ML-r2SCAN+rVV10 predicts that trigonal Mn4Nb2Au3Se12 (P3m1) has an imaginary part of the dielectric constant due to interband transitions at 1.25 eV of 9.9.

ML-r2SCAN gives orthorhombic Y3Hf24Nb3ZnRu (Pmmn) an imaginary part of the dielectric constant due to interband transitions at 1.25 eV of 35.3.

ML-r2SCAN gives orthorhombic Sr3NiCu (Pmmn) an imaginary part of the dielectric constant due to interband transitions at 1.25 eV of 18.9.

ML-r2SCAN predicts that CaZrPt2Ag2 (Cm) has an imaginary part of the dielectric constant due to interband transitions at 1.25 eV of 20.1.

ML-r2SCAN+rVV10 predicts that monoclinic Mg3Ga4Ni3Bi (C2) has an imaginary part of the dielectric constant due to interband transitions at 1.25 eV of 35.6.

ML-r2SCAN gives orthorhombic CaRhGa4 (Cmcm) an imaginary part of the dielectric constant due to interband transitions at 1.25 eV of 37.5.

ML-r2SCAN gives rhombohedral Ca9In7CuPt2 (R-3m) an imaginary part of the dielectric constant due to interband transitions at 1.25 eV of 22.8.

ML-r2SCAN predicts that ZrSc3Ga4Ag6 (Fmmm) has an imaginary part of the dielectric constant due to interband transitions at 1.25 eV of 28.2.